# Neural-network predictions for real and hypothetical materials

PtSb(10-10) [P63/mmc] deposited on LuNiSb(110) [F-43m] was studied in ML-r2SCAN+rVV10 with HSE06 band edges (remark: this method failed a lab check), where its n-type SBH equals 0.32 eV.